Estimates from a network trained on simulations for known or invented materials (not simulated directly):

| Crystal | Space group | Method | Result |
|---|---|---|---|
| Li8Zn3CuSi4O16 | Cmc21 | ML-r2SCAN meta-GGA | C11 167 GPa |
| YZnSnTe3 | P21/m | ML-r2SCAN meta-GGA | bandgap (r2SCAN, SOC not included) 0.71 eV |